In place of calculations or measurements, all entries below give a machine-learned model's estimate of what the named method would yield. Some random noise has been added.

For the relaxed adhesion energy (work per area to split the interface, minimized over which surface keeps the impurity) of Ti-ended Ti5Si3(10-11) (Mn5Si3 structure) covered first with H impurities at 5.7e14 cm⁻² and then with Pb(111) (remark: this method has passed no lab check, and failed one on pairs that react), surrogate r2SCAN+rVV10 yields 1.5 J/m².
Based on surrogate r2SCAN, the impurity-modified work of separation for a layer of Sn(100) on a substrate of TiSi2(001) (C54 structure) with an amount of N equivalent to 1/3 ML sandwiched between them (remark: not checked against measurements) is estimated at about 0.87 J/m².
The short answer is that the surrogate r2SCAN+rVV10 relaxed interfacial work of separation for the In(101)/aluminium diboride-type ScB2(10-11) boundary decorated with Cl impurities at 1.1e15 cm⁻² (remark: this method has passed no lab check, and failed one on pairs that react) is 0.6 J/m².
Applied to the W(110)/Ta-ended tungsten carbide-type TaN(10-12) stack with an amount of Mn equivalent to 0.83 ML between the layers (remark: not checked against measurements), surrogate r2SCAN gives the relaxed work of separation (impurity left on the energetically preferred surface) as 6.1 J/m².
In surrogate r2SCAN+rVV10, the work of separation (relaxed, with the impurity staying on whichever surface gives the lower energy) associated with Au(111) on LaGaO3(010) (orthorhombic perovskite structure) with 11.6 atoms of S per square nanometre trapped beneath the film (remark: this method failed a lab check: a work of adhesion's change between two substrates) is about 0.5 J/m².
For the work of separation (relaxed separated slabs minus the joined interface, per unit area, with the impurity on its preferred side) of a layer of Co(0001) on a substrate of pseudobrookite-type Ta3N5(011) with 4.5 B atoms per square nanometre sandwiched between them (remark: this method failed its lab check), surrogate r2SCAN+rVV10 yields about 2.10 J/m2.
Entry for Ag(111) bonded to baddeleyite-type HfO2(001) with Cl at 8.2 atoms per nm² in between (remark: this method failed a lab check: a work of adhesion's change between two substrates): surrogate r2SCAN+rVV10 relaxed work of separation = 0.5 J/m².
Next is the V(110)-on-rutile-type TiO2(100) interface carrying 1/2 ML of Cr (remark: not checked against measurements), where surrogate r2SCAN puts the work of separation at 2.39 J/m2.
Density functional theory with surrogate r2SCAN+rVV10 puts the relaxed work of separation for an overlayer of Cu(111) on ZrO2(-111) (baddeleyite structure) with 1.1e15 S atoms per square centimetre at the buried interface (remark: this method failed a lab check: a work of adhesion's change between two substrates) at 0.3 J/m2.
Property: work of separation (relaxed, with the impurity staying on whichever surface gives the lower energy); system: the Ta(110)/BaO-ended BaTiO3(001) (cubic perovskite structure) interface after the addition of Cl at a dose of 8.4e14 cm^-2 (remark: not checked against measurements); surrogate r2SCAN value: 0.3 J/m².
With exchange and correlation described by surrogate r2SCAN, the film-substrate work of separation (including relaxation, with the impurity remaining on the surface where it is more stable) for the Mo(110)/Ti-ended tetragonal perovskite-type PbTiO3(100) stack with 1.2e15 S atoms per square centimetre between the layers (remark: not checked against measurements) is 0.2 J/m2.
The table lists the surrogate r2SCAN+rVV10 relaxed separation energy per unit area for a film of Rh(111) on LiGaO2(010) (β-NaFeO2 structure) with Cl at 7.5 atoms per nm² at the interface (remark: this method failed a lab check: a work of adhesion's change between two substrates) as 0.6 J/m2.
For reference, the surrogate r2SCAN work of separation (relaxed separated slabs minus the joined interface, per unit area, with the impurity on its preferred side) for the Sn(100)/TiSi2(010) (C54 structure) junction incorporating 1.1e15 Zr atoms per square centimetre (remark: not checked against measurements) is about 2.48 J/m².
